# Surrogate-model predictions

We ran ML-r2SCAN+rVV10 on V(110) on BaF2(111) (fluorite structure) (remark: this method failed a lab check) and found that its separation work is 0.77 J/m².
We ran ML-r2SCAN+rVV10 on Pb (001) in contact with Ti-terminated 211 MAX-type Ti$_{2}$SC (0001) (remark: this method failed a lab check) and found that its separation work is 2.66 J/m².
When Cu (111) in contact with matlockite-type BiOCl (001) is calculated with ML-r2SCAN+rVV10 (remark: this method failed a lab check), the separation work is 0.42 J/m².
We ran ML-r2SCAN+rVV10 on Tl (0001) in contact with Nb-terminated 211 MAX-type Nb$_{2}$AlC (0001) (remark: this method failed a lab check) and found that its separation work is 2.43 J/m².
We ran ML-r2SCAN+rVV10 on Pd (001) in contact with FeSi-type CoSi (001) (remark: this method failed a lab check) and found that its separation work is 4.10 J/m².
When CuZn (110) in contact with TiO$_{2}$ (100) (rutile type) is calculated with ML-r2SCAN+rVV10 (remark: this method failed a lab check), the separation work is 0.62 J/m².
We ran ML-r2SCAN+rVV10 on Ag (001) in contact with MnP-type NiSi (210) (remark: this method failed a lab check) and found that its separation work is 2.24 J/m².
When AgMg (110) in contact with orthorhombic perovskite-type NaTaO$_{3}$ (010) is calculated with ML-r2SCAN+rVV10 (remark: this method failed a lab check), the separation work is 0.66 J/m².